Machine-learning estimates, not calculations

Task: estimate the ML-predicted r2SCAN+rVV10 result for Gd2BiO2 (103) grown on SnS (100) (remark: this method failed a lab check: work of separation).
Answer: work of separation 0.58 J/m²

Q: What does ML-predicted r2SCAN+rVV10 give for Pm-3m Pd3Sn(110) on Im-3m Fe(100)?
A: The work of separation is 3.54 J/m².

Q: What does ML-predicted r2SCAN+rVV10 give for Sr3SnO (100) grown on PdGa (100)?
A: The work of separation is 1.95 J/m².

Task: estimate the ML-predicted r2SCAN+rVV10 result for AgCuS (010) grown on Na2Se (110).
Answer: work of separation 0.69 J/m²

Task: estimate the ML-predicted r2SCAN+rVV10 result for Au (100) grown on CaPdF6 (11-20) (remark: this method failed a lab check: work of separation).
Answer: work of separation 1 J/m²

Task: estimate the ML-predicted r2SCAN+rVV10 result for Pnma K2SO4(001) on R-3m Sr3V2O8(01-12).
Answer: work of separation 0.63 J/m²

Q: What does ML-predicted r2SCAN+rVV10 give for Y2BiO2 (101) grown on NbB (111)?
A: The work of separation is 1.88 J/m².

Q: What does ML-predicted r2SCAN+rVV10 give for TiSi2 (010) [Fddd] grown on HfB2 (10-11)?
A: The work of separation is 3.37 J/m².

Q: What does ML-predicted r2SCAN+rVV10 give for P4/mmm TaRu(101) on P6322 Ni3N(10-11)?
A: The work of separation is 4.69 J/m².

Task: estimate the ML-predicted r2SCAN+rVV10 result for Cr3C (011) grown on Cu (100).
Answer: work of separation 3.82 J/m²

Task: estimate the ML-predicted r2SCAN+rVV10 result for PtGe (101) grown on Au (110).
Answer: work of separation 2.25 J/m²

Q: What does ML-predicted r2SCAN+rVV10 give for LaSe (100) grown on V3B2 (201)?
A: The work of separation is 2.07 J/m².

Q: What does ML-predicted r2SCAN+rVV10 give for a Pb (001)/ReB2 (11−20) stack (remark: this method has passed no lab check, and failed one on pairs that react)?
A: The work of separation is 1.98 J/m².

Task: estimate the ML-predicted r2SCAN+rVV10 result for HoS (100) grown on Sb2S3 (101) (remark: this method failed a lab check: work of separation).
Answer: work of separation 1.19 J/m²

Task: estimate the ML-predicted r2SCAN+rVV10 result for V3Sb (111) grown on InN (10-10) (remark: this method failed a lab check: work of separation).
Answer: work of separation 3.42 J/m²

Task: estimate the ML-predicted r2SCAN+rVV10 result for FeRh (110) grown on Sr (10-11).
Answer: work of separation 2.06 J/m²

Task: estimate the ML-predicted r2SCAN+rVV10 result for NbSi2 (0001) grown on Au (111).
Answer: work of separation 2.69 J/m²

Task: estimate the ML-predicted r2SCAN+rVV10 result for RuAl (111) grown on SnSe2 (0001) (remark: this method failed a lab check: work of separation).
Answer: work of separation 2.78 J/m²

Task: estimate the ML-predicted r2SCAN+rVV10 result for Gd2BiO2 (001) grown on RbHoSe2 (10-11) (remark: this method failed a lab check: work of separation).
Answer: work of separation 1.22 J/m²

Q: What does ML-predicted r2SCAN+rVV10 give for Sm (0001) grown on PrCuS2 (001) (remark: this method failed a lab check: work of separation)?
A: The work of separation is 2.27 J/m².

Task: estimate the ML-predicted r2SCAN+rVV10 result for TiRe (110) grown on RbLaS2 (10-11) (remark: this method failed a lab check: work of separation).
Answer: work of separation 1.64 J/m²

Task: estimate the ML-predicted r2SCAN+rVV10 result for Au (111) grown on Cs2PbCl6 (111) (remark: this method failed a lab check: work of separation).
Answer: work of separation 0.39 J/m²

Q: What does ML-predicted r2SCAN+rVV10 give for Ru (10-10) grown on Bi2Te2Se (0001) (remark: this method failed a lab check: work of separation)?
A: The work of separation is 1.97 J/m².

Q: What does ML-predicted r2SCAN+rVV10 give for R-3c TeO3(01-12) on Pnma SrCaSn(100)?
A: The work of separation is 4.13 J/m².

Q: What does ML-predicted r2SCAN+rVV10 give for Pbcn FeAl3Si2(001) on C2/m Ni3Sn4(001)?
A: The work of separation is 2.37 J/m².

Task: estimate the ML-predicted r2SCAN+rVV10 result for Hf2Ge (112) grown on TiAl3 (101).
Answer: work of separation 3.39 J/m²

Q: What does ML-predicted r2SCAN+rVV10 give for an Ag (001)/NiGe (210) stack (remark: this method has passed no lab check, and failed one on pairs that react)?
A: The work of separation is 1.88 J/m².

Q: What does ML-predicted r2SCAN+rVV10 give for F-43m ZnTe(110) on Fm-3m CaSe(100)?
A: The work of separation is 0.39 J/m².

Task: estimate the ML-predicted r2SCAN+rVV10 result for NaMgF3 (010) grown on GaP (110).
Answer: work of separation 0.38 J/m²

Task: estimate the ML-predicted r2SCAN+rVV10 result for NaF (100) grown on CuGaS2 (110).
Answer: work of separation 0.3 J/m²

Q: What does ML-predicted r2SCAN+rVV10 give for hexagonal MoS2 (0001) grown on In2Si2O7 (110)?
A: The work of separation is 0.37 J/m².

Task: estimate the ML-predicted r2SCAN+rVV10 result for Ta2Si (211) grown on LaMg2 (100).
Answer: work of separation 2.52 J/m²